# A fitted model's guesses for possibly hypothetical materials

We ran ML-r2SCAN+rVV10 on non-crystalline W–Ge–O (14.8 at.% W, 13.6 at.% Ge and 71.6 at.% O) (remark: a learned potential made the glass) and found that its formation energy E_f is -1.99 eV per atom.
When amorphous Ge15Sb39Se46 is calculated with ML-r2SCAN+rVV10 (remark: a learned potential made the glass), the formation energy E_f is -0.09 eV per atom.
When non-crystalline Hf–Al–Ti–O (23.3 at.% Hf, 5.8 at.% Al, 5.1 at.% Ti and 65.7 at.% O) is calculated with ML-r2SCAN+rVV10 (remark: a learned potential made the glass), the formation energy E_f is -3.59 eV per atom.
When non-crystalline SnTeSe (atomic ratio Sn:Te:Se = 8:80:12) is calculated with ML-r2SCAN+rVV10 (remark: a learned potential made the glass), the formation energy E_f is 0.06 eV per atom.
We ran ML-r2SCAN+rVV10 on amorphous Zn73Ni17Ge10 oxide (remark: a learned potential made the glass) and found that its formation energy E_f is -1.57 eV per atom.
We ran ML-DFT-r2SCAN on a-FeNbB (atomic ratio Fe:Nb:B = 70:9:21) (remark: a learned potential made the glass) and found that its formation energy E_f is 0.02 eV per atom.
When non-crystalline AsC (atomic ratio As:C = 79:21, 2.391 g/cm3) is calculated with ML-r2SCAN+rVV10 (remark: a learned potential made the glass), the formation energy E_f is 0.33 eV per atom.
We ran ML-r2SCAN+rVV10 on non-crystalline AsSbSeS (atomic ratio As:Sb:Se:S = 4:38:18:40) (remark: a learned potential made the glass) and found that its formation energy E_f is -0.18 eV per atom.
When non-crystalline Hf–Te–Ta–Si–O (20.4 at.% Hf, 6.9 at.% Te, 3 at.% Ta, 2.6 at.% Si and 67.2 at.% O) is calculated with ML-r2SCAN+rVV10 (remark: a learned potential made the glass), the formation energy E_f is -3.03 eV per atom.
When amorphous La83Si17 oxide is calculated with ML-r2SCAN+rVV10 (remark: a learned potential made the glass), the formation energy E_f is -3.62 eV per atom.
We ran ML-r2SCAN+rVV10 on non-crystalline Si–Zr–O–N (30.8 at.% Si, 5.4 at.% Zr, 46.6 at.% O and 17.2 at.% N) (remark: a learned potential made the glass) and found that its formation energy E_f is -2.45 eV per atom.
We ran ML-r2SCAN+rVV10 on non-crystalline GeSbTe (atomic ratio Ge:Sb:Te = 10:23:67) (remark: a learned potential made the glass) and found that its formation energy E_f is 0.04 eV per atom.
When non-crystalline BCN (atomic ratio B:C:N = 10:2:88) is calculated with ML-DFT-r2SCAN (remark: a learned potential made the glass), the formation energy E_f is -0.52 eV per atom.
We ran ML-r2SCAN+rVV10 on non-crystalline Hf–Li–O–N (25.4 at.% Hf, 21.7 at.% Li, 35.5 at.% O and 17.5 at.% N) (remark: a learned potential made the glass) and found that its formation energy E_f is -2.64 eV per atom.
When non-crystalline WC (atomic ratio W:C = 53:47, 2.380 g/cm3) is calculated with ML-r2SCAN+rVV10 (remark: a learned potential made the glass), the formation energy E_f is 0.42 eV per atom.
We ran ML-r2SCAN+rVV10 on amorphous Ga80Nb20 oxide (remark: a learned potential made the glass) and found that its formation energy E_f is -2.21 eV per atom.
We ran ML-DFT-r2SCAN on a-CaTiAl (atomic ratio Ca:Ti:Al = 63:21:16) (remark: a learned potential made the glass) and found that its formation energy E_f is 0.10 eV per atom.
When amorphous Al47Ba42In11 oxide is calculated with ML-r2SCAN+rVV10 (remark: a learned potential made the glass), the formation energy E_f is -3.04 eV per atom.
We ran ML-DFT-r2SCAN on amorphous W88B8Si4 (remark: a learned potential made the glass) and found that its formation energy E_f is 0.31 eV per atom.
When amorphous Zn88Al7Sb5 oxide is calculated with ML-r2SCAN+rVV10 (remark: a learned potential made the glass), the formation energy E_f is -1.69 eV per atom.
When a-ZrFeC (atomic ratio Zr:Fe:C = 46:34:20) is calculated with ML-DFT-r2SCAN (remark: a learned potential made the glass), the formation energy E_f is -0.12 eV per atom.
We ran ML-r2SCAN+rVV10 on non-crystalline Si–Mg–Ga–O (20.7 at.% Si, 16.4 at.% Mg, 2 at.% Ga and 60.9 at.% O) (remark: a learned potential made the glass) and found that its formation energy E_f is -2.93 eV per atom.
When non-crystalline Hf–Al–O (23.6 at.% Hf, 11.6 at.% Al and 64.7 at.% O) is calculated with ML-r2SCAN+rVV10 (remark: a learned potential made the glass), the formation energy E_f is -3.58 eV per atom.
We ran ML-r2SCAN+rVV10 on non-crystalline Hf–Ti–Te–O (17.3 at.% Hf, 10 at.% Ti, 6 at.% Te and 66.7 at.% O) (remark: a learned potential made the glass) and found that its formation energy E_f is -3.14 eV per atom.